compound	functional	remark	n-type barrier height [eV]
TiTe2–1L PtS2 interface	ML-r2SCAN+rVV10 with HSE06 band edges	this method failed a lab check	0.8
Ti3C2Cl2–1L GeSe interface	ML-r2SCAN+rVV10 with HSE06 band edges	this method failed a lab check	1.3
Mo (111)–1L SnSe interface	ML-r2SCAN+rVV10 with HSE06 band edges	this method failed a lab check	0.6
Nb (100)–1L SnS2 interface	ML-r2SCAN+rVV10 with HSE06 band edges	this method failed a lab check	0.7
TiS2–1L TiS3 interface	ML-r2SCAN+rVV10 with HSE06 band edges	this method failed a lab check	0.9
Ti2CCl2–1L GeS interface	ML-r2SCAN+rVV10 with HSE06 band edges	this method failed a lab check	1.6
monolayer Bi2Se3 on Au(110)	ML-r2SCAN+rVV10 with HSE06 band edges	this method failed a lab check	-0.8
PdBi2–1L α-In2Se3 (tetrahedral In down) interface	ML-r2SCAN+rVV10 with HSE06 band edges	this method failed a lab check	0.1
Nb2CS2–1L ZrSe2 interface	ML-r2SCAN+rVV10 with HSE06 band edges	this method failed a lab check	0.7
Ir (110)–1L BiOBr interface	ML-r2SCAN+rVV10 with HSE06 band edges	this method failed a lab check	-0.4
NbC (100)–1L Sb2Te3 interface	ML-r2SCAN+rVV10 with HSE06 band edges	this method failed a lab check	-0.4
AuIn2 (111)–1L WSe2 interface	ML-r2SCAN+rVV10 with HSE06 band edges	this method failed a lab check	0.7